Estimates for ideal, clean interfaces

Crystal  Functional  W_sep [J m⁻²]
hexagonal Sc₅Ge₃ (101̄0)/L12 CuAu₃ (100) interface  surrogate r²SCAN+rVV10  3.32